Estimated by a model fitted to DFT

- P4/mmm MnIr(110)/Pbam Pb₃O₄(100) interface: estimated r2SCAN+rVV10 (remark: this method failed a lab check: work of separation) work of separation W_sep 2.52 J/m^2
- Im3̄m Cr(100)/Pm3̄m RbGeI₃(100) interface: estimated r2SCAN+rVV10 (remark: this method failed a lab check: work of separation) work of separation W_sep 1.18 J/m^2
- R32 Ni₃S₂(011̄2)/Fm3̄m ScN(100) interface: estimated r2SCAN+rVV10 (remark: this method failed a lab check: work of separation) work of separation W_sep 1.79 J/m^2
- Pm3̄m TmIn₃(100)/P4₂/mnm MgSb₂O₆(100) interface: estimated r2SCAN+rVV10 (remark: this method failed a lab check: work of separation) work of separation W_sep 3.06 J/m^2
- I4/mmm TiH₂(101)/Fm3̄m DyH₂(111) interface: estimated r2SCAN+rVV10 work of separation W_sep 1.7 J/m^2
- Pm3̄m TbZn(100)/P6₃/mmc Lu(0001) interface: estimated r2SCAN+rVV10 work of separation W_sep 2.67 J/m^2
- P6₃/mmc Ta₄AlC₃(0001)/P6₃/mmc Nb₂AlC(0001) interface: estimated r2SCAN+rVV10 work of separation W_sep 6.04 J/m^2
- Im3̄m Li(111)/P6₃/mmc V₂GaC(0001) interface: estimated r2SCAN+rVV10 work of separation W_sep 2.29 J/m^2